Surrogate-model predictions

With ML-predicted DFT-r2SCAN, we obtain for Re migration by the vacancy mechanism in Al2O3 in C2/m (θ-phase, on Al's site, paired with a vacancy of Al, charge +1) a migration barrier of 3.19 eV.

With ML-estimated DFT-r2SCAN, we obtain for Zr-vacancy-assisted migration of Zr-site Re in zirconium oxide (ZrO₂) in #137 (tetragonal, q=-1) a migration barrier of 3.5 eV.